Machine-learning estimates, not calculations

surrogate r2SCAN+rVV10 predicts that Pm-3m LuPd(110) deposited on Fd-3m Lu2Ti2O7(110) (remark: this method failed a lab check: work of separation) has an ideal work of separation (W_sep) of 1.93 J/m^2. surrogate r2SCAN+rVV10 gives Fdd2 TiP2S6(100) on P63mc ZnO(11-20) an ideal work of separation (W_sep) of 0.4 J/m^2. surrogate r2SCAN+rVV10 gives Pnnm PtGe2(110) on P63mc CdS(0001)A (remark: this method failed a lab check: work of separation) an ideal work of separation (W_sep) of 0.91 J/m^2. surrogate r2SCAN+rVV10 gives Cmcm Pd3S(001) deposited on I4/mmm Na2HgO2(110) (remark: this method failed a lab check: work of separation) an ideal work of separation (W_sep) of 1.07 J/m^2. surrogate r2SCAN+rVV10 predicts that Pm-3m Ni3Si(110) deposited on P6_3/mmc Hf2S(0001) has an ideal work of separation (W_sep) of 5.12 J/m^2. surrogate r2SCAN+rVV10 predicts that I4/m Zr5Te4(100) deposited on P6_3/mcm Hf5Ge3(10-10) has an ideal work of separation (W_sep) of 1.66 J/m^2. surrogate r2SCAN+rVV10 gives Fm-3m Pt(100) deposited on Pnma BaCu2Se2(100) (remark: this method failed a lab check: work of separation) an ideal work of separation (W_sep) of 2.64 J/m^2. surrogate r2SCAN+rVV10 predicts that Fm-3m ErSb(100) deposited on Fm-3m DyH2(111) has an ideal work of separation (W_sep) of 1.34 J/m^2. surrogate r2SCAN+rVV10 gives P63mc MoN(11-20) on P63/mmc MoS2(0001) (remark: this method failed a lab check: work of separation) an ideal work of separation (W_sep) of 1.4 J/m^2. surrogate r2SCAN+rVV10 predicts that P-3m1 Ta2C(01-11) deposited on Pm-3m SrZrO3(110) (remark: this method failed a lab check: work of separation) has an ideal work of separation (W_sep) of 1.8 J/m^2. surrogate r2SCAN+rVV10 gives I4/mmm K2MgH4(001) deposited on P4/nmm LaCuOS(001) an ideal work of separation (W_sep) of 1.5 J/m^2. surrogate r2SCAN+rVV10 gives Fm-3m Al(100) deposited on R-3m LiPb(10-11) an ideal work of separation (W_sep) of 1.09 J/m^2. surrogate r2SCAN+rVV10 gives Im-3m V(100) deposited on P-3m1 SrZn2As2(10-11) (remark: this method failed a lab check: work of separation) an ideal work of separation (W_sep) of 2.28 J/m^2. surrogate r2SCAN+rVV10 gives Fm-3m Mg2Ge(110) deposited on I-42d CuInS2(110) an ideal work of separation (W_sep) of 1.08 J/m^2. surrogate r2SCAN+rVV10 gives P4/mmm MnIr(101) on Fm-3m Co2MnGa(111) an ideal work of separation (W_sep) of 4.4 J/m^2. surrogate r2SCAN+rVV10 gives Im-3m Ta(100) deposited on I-42d ZnSnAs2(110) (remark: this method failed a lab check: work of separation) an ideal work of separation (W_sep) of 2.93 J/m^2. surrogate r2SCAN+rVV10 predicts that P6_3/mmc Tm(10-10) deposited on P6_3/mmc MoSe2(0001) (remark: this method failed a lab check: work of separation) has an ideal work of separation (W_sep) of 1.58 J/m^2. surrogate r2SCAN+rVV10 gives P4/mmm NbRu(101) deposited on Fm-3m InTe(110) an ideal work of separation (W_sep) of 2.35 J/m^2. surrogate r2SCAN+rVV10 gives P6_3/mmc Lu(0001) deposited on Fd-3m YRh2(110) an ideal work of separation (W_sep) of 4.11 J/m^2. surrogate r2SCAN+rVV10 predicts that Pm-3m Ca3PN(110) deposited on F-43m SiGe(110) has an ideal work of separation (W_sep) of 1.34 J/m^2. surrogate r2SCAN+rVV10 predicts that I4/mcm Mo2B(001) deposited on I4/mmm MoSi2(110) has an ideal work of separation (W_sep) of 4.77 J/m^2. surrogate r2SCAN+rVV10 predicts that P4/nmm TaMoN(001) deposited on P6_3/mmc TiSe(10-10) has an ideal work of separation (W_sep) of 0.96 J/m^2. surrogate r2SCAN+rVV10 gives P6/mmm LaCu2(0001) deposited on F-43m SiC(100) (remark: this method failed a lab check: work of separation) an ideal work of separation (W_sep) of 4.21 J/m^2. surrogate r2SCAN+rVV10 gives I4/mmm VNi3(001) deposited on Pm-3m MgPd(100) an ideal work of separation (W_sep) of 3.84 J/m^2.